Estimates, from a fitted model

Columns: ML-estimated thermal conductivity λ [W m⁻¹ K⁻¹]; ML-estimated highest phonon frequency [wavenumbers]; ML-estimated microhardness [GPa]; ML-estimated formation enthalpy [eV per atom]; ML-estimated volume per atom [Å³/atom]
K(PbSe)2, 0.93 150 0.83 -0.71 31.9
Al0.98Fe2B2N0.02, 19.2 900 9.5 -0.36 9.25
Li0.95Fe1.4Mn0.6Se2, 2.02 350 2.13 -0.70 18.81
LiY0.47Lu0.53F4, 4.16 490 2.62 -4.04 11.78
CuSb0.17Bi0.83S2, 0.54 330 1.96 -0.35 21.6
GeC (F-43m, cubic), 623 720 25.6 0.11 11.87
InTa5As2, 7.0 280 7.5 -0.38 17.54
B0.99Au0.01F3, 4.08 1300 2.87 -2.95 12.90
Dy5Al3O12, 4.68 840 8.9 -3.75 13.39
SnSiTe3, 1.27 480 1.33 -0.23 31.3
NdSmZn5SbIr, 12.3 230 4.39 -0.59 19.33
Nd1.98Ni0.02O3, 2.95 500 6.7 -3.72 15.82
NaGa2Br6Cl, 0.64 360 0.70 -1.26 31.8
Ag2SnHgTe4 (I-4), 0.86 180 0.96 -0.15 32.4
RuPd2Sn2Cu4Se10, 1.51 270 2.34 -0.34 22.4
RuIn2, 4.33 230 3.84 -0.15 18.75
CuAlS1.98Se0.02, 3.36 450 4.06 -1.01 18.52
Na2PdSe2 (Cmc21), 1.47 240 1.44 -0.88 22.5
Ti0.7049Si0.3021S2, 2.70 540 2.29 -1.24 19.95
Sc0.49Yb1.51Si2O7, 3.87 1100 10.8 -3.50 12.27
ZnSnP1.3As0.7, 3.46 340 5.7 -0.29 23.4
BeSiP2 (I-42d), 61 610 12.6 -0.50 16.52
CuIrBa3O6, 1.60 650 6.1 -2.12 15.70
Cd2BaS4, 0.91 370 1.89 -1.15 25.2